crystal & space group & case & functional & remark & result \\
\hline
MgCdHg$_{2}$Se$_{2}$O$_{2}$ & I-42m & 300 K & ML-r2SCAN+rVV10 & - & isotopically pure lattice thermal conductivity 0.69 W/m-K \\
Sr$_{8}$Nb$_{14}$WTcO$_{48}$ & P312 & - & ML-DFT-r2SCAN & - & shear modulus 40.0 GPa \\
TiAl (101)/MgWO$_{4}$ (010) (wolframite type) interface & - & - & ML-r2SCAN+rVV10 with HSE06 band edges & - & n-type SBH 0.44 eV \\
LaAgAs & I4$_{1}$md & - & ML-PBEsol + SOC & - & bulk resistivity at room temperature 96 μΩ cm \\
BaNi$_{2}$(AsO$_{4}$)$_{2}$ & R-3 & - & ML-r2SCAN+U & - & electron band mass 0.45 m_0 \\
Pd3Sn on AlGaN2(000-1) & - & - & ML-DFT-r2SCAN & - & interface energy E$_{int}$ 1.97 J/m² \\
glassy La$_{17.5}$Sr$_{13.7}$Al$_{11.5}$O$_{57.3}$ & - & - & ML-r2SCAN+rVV10 & a learned potential made the glass & formation energy E$_{f}$ -3.41 eV/atom \\
Y in Al at 450 K & - & - & ML-DFT-r2SCAN & - & free energy of grain boundary segregation -0.95 eV \\
ZnScInSe$_{3}$(0 2 1) slab & P2$_{1}$/m & - & an ML model of the study of adsorption in HSE06 (starting from r2SCAN's structures) & - & E$_{ad}$ of H using HSE06 1.09 eV \\
Ag(111) on C-ended MoC(0001) (tungsten carbide structure) & - & - & ML-r2SCAN+rVV10 & this method failed a lab check & ideal work of separation (W$_{sep}$) 2.71 J/m² \\
GaNbBr$_{8}$ & Cmcm & - & ML-r2SCAN+rVV10 & - & electron band mass 3.8 m_0 \\
PdGe (011)/W$_{2}$C (010) stack & - & - & ML-r2SCAN+rVV10 & this method failed a lab check & separation work 3.36 J/m² \\